Surrogate-model predictions for materials that may not exist (not calculations)

When amorphous Ga13Ge40S47 is calculated with ML-HSE06 (remark: a learned potential made the glass), the predicted band gap excluding tail states is 2.0 eV. We ran ML-r²SCAN+D3 on a-Sb63Te29Se8 (remark: a learned potential made the glass) and found that its predicted band gap excluding tail states is 1.0 eV. When a-Te28Sb23Se21Ge20Si8 is calculated with ML-HSE06 (remark: a learned potential made the glass), the predicted band gap excluding tail states is 1.5 eV. We ran ML-HSE06 on amorphous Si13Ga11S76 (remark: a learned potential made the glass) and found that its predicted band gap excluding tail states is 2.8 eV. We ran ML-HSE06 on amorphous Si90Ta10 oxynitride with 9% N (remark: a learned potential made the glass) and found that its predicted Eg (with band tails) is 4.2 eV. When amorphous Ge13Se87 is calculated with ML-r²SCAN+D3 (remark: a learned potential made the glass), the predicted band gap excluding tail states is 1.7 eV. We ran ML-HSE06 on a-Si0.57Mg0.32Sc0.11O1.24N0.25 (remark: a learned potential made the glass) and found that its predicted Eg (with band tails) is 4.6 eV. When amorphous Mg66As34 oxynitride with 39% N is calculated with ML-r2SCAN (remark: a learned potential made the glass), the predicted Eg (with band tails) is 2.6 eV.